Surrogate-model predictions

formula	theory	remark	work of separation [J/m²]
Li2AgSb(110) (F-43m) grown on Ag2O(110) (Pn-3m)	ML-r²SCAN+rVV10	-	2.02
TiSe2(0001) (P-3m1) grown on CoSi(111) (P2_13)	ML-r²SCAN+rVV10	-	1.94
P4/mbm Mo3B2(100) on P4/mbm Nb3B2(100)	ML-r²SCAN+rVV10	-	7.89
ZnGa2Te4(100) (I-4) grown on Ba3P4(110) (Fdd2)	ML-r²SCAN+rVV10	-	0.83
NiB(111) (Cmcm) grown on CoSi2(110) (Fm-3m)	ML-r²SCAN+rVV10	-	3.4
Cmcm ZrSi(001) on R-3m YOF(0001)	ML-r²SCAN+rVV10	this method failed a lab check: work of separation	0.77
Ge(110) (Fd-3m) grown on Sr3GeO(100) (Pnma)	ML-r²SCAN+rVV10	-	1.62
Ti(0001)/orthorhombic perovskite-type CaSnO3(001) interface	ML-r²SCAN+rVV10	this method failed a lab check: a work of adhesion's change between two substrates	5.03
Ta2GaC(0001) (P6_3/mmc) grown on YbPd(111) (Pm-3m)	ML-r²SCAN+rVV10	-	3.78
Nb(111) (Im-3m) grown on YPd3(110) (Pm-3m)	ML-r²SCAN+rVV10	-	4.22
I-4 Ti3Ge(101) on P63/mmc Hf3Al3C5(0001)	ML-r²SCAN+rVV10	-	2.9
Cu2O(110) (Pn-3m) grown on MgMoN2(10-12) (P6_3/mmc)	ML-r²SCAN+rVV10	-	1.64
HoHg(100) (Pm-3m) grown on RuO2(110) (P4_2/mnm)	ML-r²SCAN+rVV10	-	5.38
Rh(001)/FeSi-type RhSi(110) interface	ML-r²SCAN+rVV10	this method has passed no lab check, and failed one on pairs that react	4.35
R-3c Ni3C(10-14) on I4/mcm TiSb2(101)	ML-r²SCAN+rVV10	-	3.38
MgB2(10-11) (P6/mmm) grown on Mg3P2(110) (Ia-3)	ML-r²SCAN+rVV10	this method failed a lab check: work of separation	1.63
YPt2(100) (Fd-3m) grown on LaMg2(100) (Fd-3m)	ML-r²SCAN+rVV10	-	2.85
Fm-3m Ir(110) on Cmcm V2B3(010)	ML-r²SCAN+rVV10	-	5.66
Ti(0001)/Al-terminated 211 MAX-type Ti2AlN(0001) interface	ML-r²SCAN+rVV10	this method has passed no lab check, and failed one on pairs that react	3.92
Au(100) (Fm-3m) grown on YB6(110) (Pm-3m)	ML-r²SCAN+rVV10	-	2.3
WN(0001) (P-6m2) grown on TaO2(100) (P4_2/mnm)	ML-r²SCAN+rVV10	-	3.39
MnAs(10-10) (P6_3/mmc) grown on Tc(10-11) (P6_3/mmc)	ML-r²SCAN+rVV10	-	3.1
TlInSe2(110) (I4/mcm) grown on HfSe2(0001) (P-3m1)	ML-r²SCAN+rVV10	-	0.24
HfN(100) (Fm-3m) grown on GdSb(100) (Fm-3m)	ML-r²SCAN+rVV10	-	1.8